ML-HSE gives La₂Er₂TiGeO₁₀ in C2/c a reflectance below the gap of 0.107.
ML-r²SCAN gives Bi₃Nb₁₂VO₃₆ in P1 a reflectance below the gap of 0.170.